monoclinic Ti$_{4}$VZn (space group C2/m, no. 12) / ML-r²SCAN / interband contribution to ε$_{2}$ at 5 eV 6.80
tetragonal Sr$_{11}$Ca$_{2}$AgRh (space group I4mm, no. 107) / ML-r²SCAN / interband contribution to ε$_{2}$ at 5 eV 1.63